Output of a DFT surrogate for materials that may not exist (not calculations)

LaGdO$_3$ [R-3c, rhombohedral]
functional: ML-r2SCANh
high-frequency relative permittivity: 4.10

amorphous Pd79Nb21 oxide
functional: ML-r²SCAN
remark: a learned potential made the glass
static dielectric constant ε$_0$: 18.4